Approximate values from a learned model:

Calculations on ordered SiSe₁.₅Te₀.₅ (space group P2₁) with ML-HSE06 hybrid DFT yield an estimated VBM–CBM gap of 2.63 eV. With ML-r2SCAN with HSE06 band edges, we obtain for a Si(B) center in MgB₇ (space group Imma) (optimal growth conditions for forming the defect) (remark: further charges may be stable) a defect formation enthalpy with the Fermi energy at midgap of 1.66 eV. With ML-r2SCAN meta-GGA, we obtain for a (021) slab of ScTaO₄ (space group Cmc2₁) an ionization energy of 7.26 eV. Calculations on Ba0.5Pb0.5Hf0.25Sn0.75O3/PbZrO3 on NdScO3(001) with an ML model of a dielectric-dependent hybrid with spin–orbit coupling (remark: this method failed a lab check) yield a valence band step from the second layer to the first layer of -0.71 eV. With ML-HSE06 hybrid DFT, we obtain for a-SiTaOxNy (Si:Ta = 58:42, O:N = 80:20) (remark: a learned potential made the glass) an estimated energy gap including band tails of 3.59 eV. With ML-r2SCAN+rVV10, we obtain for Au(110)/1L-PtSe₂ a work per unit area to rigidly separate the interface of 0.95 J/m². Calculations on a Cᵢ center in antifluorite Be₂C with an ML model of the study of a defect (r2SCAN, against HSE06's band edges, with one trapped carrier's self-interaction removed) (remark: further charges may be stable) yield a formation energy of the defect with the Fermi level at mid-gap, under growth conditions that favour it of 6.84 eV. With ML-r2SCAN meta-GGA, we obtain for Y₄Ti₃SnO₁₄ (space group R-3m) (absolute temperature 300 K) an isotopically pure lattice thermal conductivity of 1.86 W/mK. Calculations on a V(Mg)⁰ center in Mg₃Ga₄Ge₂ (space group P-62m) (Mg-rich growth conditions) with ML-r2SCAN meta-GGA yield a defect formation enthalpy ΔHf of 0.41 eV. Calculations on Zr₂SnC (space group P6₃/mmc) with ML-r2SCAN meta-GGA yield a room-temperature resistivity of 16.6 micro-ohm cm. With ML-HSE06 hybrid DFT, we obtain for Na₆NiAg₂MoCl₁₄ (space group P-1) an estimated VBM–CBM gap of 1.20 eV. Calculations on a (110) slab of ScMgRhPt (space group F-43m) with ML-r2SCAN meta-GGA yield a work function of 4.12 eV.